Estimates for ideal, clean interfaces

We ran ML-predicted r2SCAN+rVV10 on Im-3m Mo(110) on P63/mmc YSF(10-10) (remark: this method failed a lab check: work of separation) and found that its interfacial work of separation is 1.28 J m-2.

When a tetragonal MnIr(110)/orthorhombic PdGe(111) junction is calculated with ML-predicted r2SCAN+rVV10, the interfacial work of separation is 3.39 J m-2.

When a rhombohedral RbSmO₂(101̄4)/monoclinic YNbO₄(010) junction is calculated with ML-predicted r2SCAN+rVV10, the interfacial work of separation is 0.95 J m-2.

When a body-centered cubic V(110)/tetragonal La₂O₂Te(102) junction is calculated with ML-predicted r2SCAN+rVV10 (remark: this method failed a lab check: work of separation), the interfacial work of separation is 1.55 J m-2.